Surrogate-model predictions

P-6m2 MoP(0001) on P4/nmm BaHBr(001) by ML-estimated r2SCAN+rVV10 (remark: this method failed a lab check: work of separation) -> separation work 0.74 J/m^2
Ta(110) on top of OsO₂(110) by ML-estimated r2SCAN+rVV10 (remark: this method has passed no lab check, and failed one on pairs that react) -> ideal work of separation (W_sep) 4.57 J/m^2